# Values estimated by a neural network for possibly hypothetical materials (not first-principles results)

ML-DFT-r2SCAN run on (001) AgF5Si surface (Immm) finished: surface energy σ = 0.21 J/m2
ML-r2SCAN+rVV10 run on BiGe3O3Pb2Se4 (P1), temperature: 300 finished: κL (avg., isotopically pure, 300 K, r2SCAN-BTE) = 0.63 W m-1 K-1
ML-r2SCAN with HSE06 band edges run on InAlAs2(001)–YPt2 interface (remark: this method failed a lab check) finished: φBn = 0.33 eV
ML-r2SCAN+rVV10 run on CH6Cl6N3Sb (P2_1/c) finished: effective mass of electrons = 1.71 m0
ML-r2SCAN+rVV10 with HSE06 band edges run on SrSe(100) [Fm-3m] covered by HfGeO4(001) [I4_1/a] finished: VBM of the film relative to the substrate = -3.38 eV
ML-DFT-r2SCAN run on Zr4TaN5 (P63/mmc), (10-12) surface finished: surface energy σ = 2.23 J/m2
ML-r2SCAN with HSE06 band edges run on CuS on AlGaN2(000-1) (remark: this method failed a lab check) finished: φBn = 2.93 eV
ML-DFT-HSE06 run on CFeHoS (P-6m2) (remark: 4f levels left out) finished: estimated energy band gap = 0.00 eV